Surrogate-model predictions

- I4/mmm Pt2Si(112) on Cmcm CrB(111): ML-estimated r²SCAN+rVV10 work of separation 3.2 J/m²
- Fm-3m TiN(100) on Pm-3m PdCu3(100): ML-estimated r²SCAN+rVV10 work of separation 2 J/m²
- Mo (110) on CdZnTe2 (100) [zincblende (110)]: ML-estimated r²SCAN+rVV10 (remark: this method failed a lab check: work of separation) work of separation 2 J/m²
- CoSi2 (111) with a Pb (001) overlayer: ML-estimated r²SCAN+rVV10 (remark: this method has passed no lab check, and failed one on pairs that react) work of separation 1.7 J/m²
- Pm-3n Nb3Pt(111) on Pm-3m HoMg(100): ML-estimated r²SCAN+rVV10 work of separation 3.5 J/m²
- HfRu (110) on ZrTe (10-10): ML-estimated r²SCAN+rVV10 work of separation 1.8 J/m²
- Pnnm CaBr2(110) on R-3 Y6WO12(10-11): ML-estimated r²SCAN+rVV10 work of separation 1 J/m²
- SmRh (110) on WN (10-10): ML-estimated r²SCAN+rVV10 work of separation 2.7 J/m²
- R-3 CaSnO3(0001) on P63/mmc K3As(0001): ML-estimated r²SCAN+rVV10 work of separation 1.3 J/m²
- RuAl (100) on RbTmS2 (10-14): ML-estimated r²SCAN+rVV10 (remark: this method failed a lab check: work of separation) work of separation 2.1 J/m²
- KNbO3 (100) on Bi2OS2 (001): ML-estimated r²SCAN+rVV10 work of separation 0.3 J/m²
- cubic GeTe (110) on Lu2Sn2O7 (110): ML-estimated r²SCAN+rVV10 work of separation 0.7 J/m²
- ZrW2 (111) on Er (10-10): ML-estimated r²SCAN+rVV10 work of separation 3.9 J/m²
- Pm-3m AuZn(100) on I-42d AgGaSe2(101): ML-estimated r²SCAN+rVV10 (remark: this method failed a lab check: work of separation) work of separation 1.3 J/m²
- ZrRu (111) on Th (110): ML-estimated r²SCAN+rVV10 work of separation 4.1 J/m²
- Ni3Sn4 (100) on PtS2 (0001): ML-estimated r²SCAN+rVV10 (remark: this method failed a lab check: work of separation) work of separation 1.5 J/m²
- In (001) on Ga (001): ML-estimated r²SCAN+rVV10 work of separation 1 J/m²
- Ru (0001) on cubic La (111): ML-estimated r²SCAN+rVV10 work of separation 3.8 J/m²
- AlO2H (100) on BaZnOS (010): ML-estimated r²SCAN+rVV10 work of separation 0.4 J/m²
- CoPt (100) on Bi2S3 (100): ML-estimated r²SCAN+rVV10 (remark: this method failed a lab check: work of separation) work of separation 1.8 J/m²
- NaTmS2 (10-14) on CdTe (110): ML-estimated r²SCAN+rVV10 work of separation 0.3 J/m²
- NbIr (101) on Bi2Te2Se (0001): ML-estimated r²SCAN+rVV10 (remark: this method failed a lab check: work of separation) work of separation 1.4 J/m²
- ThSiO4 (110) on Y6WO12 (01-12): ML-estimated r²SCAN+rVV10 work of separation 1.7 J/m²
- BiTi8O7 (010) on Ti (0001): ML-estimated r²SCAN+rVV10 work of separation 3.3 J/m²